These calculated values have been blurred a little, so none is exact

{"formula": "ZnTe", "sg": "F-43m", "case": "Si migration by the interstitial mechanism, zinc-blende, charge 0", "xc": "approximate HSE", "energy barrier for three-dimensional migration [eV]": 0.27}